A fitted model's guesses for real and hypothetical materials (not simulated directly):

Calculations on InTaSe4 (space group P2/m, no. 10) with ML-r2SCAN+rVV10 yield a resistivity times mean free path of 261 ×10⁻¹⁶ Ω m².

With ML-r2SCAN, we obtain for RhGaLa3 (space group R3m, no. 160) a resistivity times mean free path of 25.6 ×10⁻¹⁶ Ω m².

Calculations on Ag4Mg6Sr (space group P-6m2, no. 187) with ML-r2SCAN yield a resistivity times mean free path of 13.7 ×10⁻¹⁶ Ω m².

With ML-r2SCAN, we obtain for Zn7Au12Hf2 (space group P-3, no. 147) a resistivity times mean free path of 19.5 ×10⁻¹⁶ Ω m².